Estimates, from a fitted model

Each compound, then its ML-estimated fundamental gap [eV]
K3GdS9C3 = 3.30
Tl0.96Li0.04Se2 = 1.24
Na3PO4 = 6.14
Sb2Hg4I3 = 1.47
P7Se6 = 2.37
P2S0.03Se2.97 = 2.38
KGeAs = 0.88
Dy0.25Gd0.75AsO4 = 5.48
Cd0.994Gd0.006O = 2.46
Ca2CdMoO6 = 2.83
K2HfCu3F12 = 3.97
Y2MoCoO6 = 0.92
RbBr0.95Cl0.05 = 7.03
CsGd2Na2.85Tl0.15Se5 (Cmcm) = 2.38
Cs(GeSe2)2 = 2.00
Pb0.9Ba0.1O = 2.36
NdLu2ClO4 = 5.04
BaGa2Te4 = 1.41
LaCu3Mo4O12 = 0.61
Li2Ga2SnS6 = 3.13
LaAgTeO = 2.26
LiClO3 = 8.09
orthorhombic Cu3SbTe3 (#19) = 0.54
W2H6C2O13 = 4.23
Er2AgSe3Br = 1.99
Mn0.9212Zn0.0588Cu2.05Sn0.99Se4 = 1.23
KZrAgS3 = 1.88
In0.7Ga0.3As0.1P0.9 = 1.61
Zn(HTe)2 = 2.66
GdNb7VP3O29 = 3.28
Cs2AgBiCl0.6Br5.4 = 2.29
RbAu0.9Pb0.1I3 = 1.14